Estimated by a model fitted to DFT

Crystal	Case	Theory	Remark	+1/0 ionization level above the VBM [eV]
4H-SiC	nearest-neighbour pair of substitutional Mg on the Si site and a single Li interstitial	ML-estimated HSE06	shallow levels aren't counted	0.27